Neural-network predictions.

## trigonal WTiSe<sub>2</sub>S<sub>2</sub> (P-3m1)
ML-HSE06+D3 results
estimated band gap: 0.04 eV

## rhombohedral Al<sub>3</sub>SiGeP<sub>3</sub> (R3m)
ML-HSE06 results
estimated band gap: 1.43 eV